According to ML-r2SCAN, CaB9Ge [R-3m] has a mean linear thermal expansion at 300 K of 4.4 ppm/K.
According to ML-r2SCAN with hybrid band edges, the interface between P₀.₇Sc₀.₃O₁.₆N₀.₄ and GaN (remark: a learned potential made the glass; this method failed a lab check) has an electron barrier of 3.59 eV.
At the ML-r2SCAN level, Zn and Sn on each other's sites in ZnSnB₂O₆ [No. 148] (charge: 0) shows an energy to exchange two nearby atoms of 1.47 eV.
According to ML-r2SCAN, Sn₃PH₆ [No. 199] has an electronic permittivity by r2SCAN of 4.36.
At the ML-r2SCAN level, Li₂Ni₇As₂Pt₇ [No. 63] shows a bulk modulus of 183 GPa.
At the ML-r2SCAN level, Bi₇Ba₆O₂₁ [No. 148] shows a predicted band gap of 0.00 eV.
According to ML-HSE06, Au₂CuKS₂ [No. 12] has a predicted band gap of 1.89 eV.
At the ML-r2SCAN level, the (011) facet of C₄H₆N₂O₄ [No. 2] shows a surface energy of 0.13 J/m².
At the ML-r2SCAN+rVV10 level, BeHgSe₂ [No. 122] (temperature: 300) shows a mean lattice thermal conductivity with one isotope of each element at 300 K by the Boltzmann equation in r2SCAN of 1.44 W/(m K).
At the ML-r2SCAN+rVV10 level, amorphous Fe38Al27Pb21Si14 oxide (remark: a learned potential made the glass) shows a formation energy of -2.46 eV/atom.
According to ML-r2SCAN, Br in Ni at 600 K has a free energy of segregation to grain boundaries of -1.27 eV.
According to ML-r2SCAN, Cs2GaCuTe3 [P21] has a static permittivity of 9.4.
At the ML-r2SCAN+rVV10 level, PrKSiSe₄ [No. 4] (remark: without LO-TO splitting) shows a top optical phonon of 457 cm⁻¹.
According to ML-r2SCAN+rVV10, H7C8N3O4 [P-1] has an energy of formation of -0.16 eV per atom.
At the ML-HSE06 with spin–orbit coupling level, Al0.125Ga0.875Sb/In0.75Al0.25P0.3125Sb0.6875 on GaSb(001) (remark: this method failed a lab check) shows a hole barrier from the first layer into the second of 0.14 eV.
According to ML-r2SCAN+rVV10, NbKr₃F₁₁ [No. 2] has an energy of formation of -1.37 eV per atom.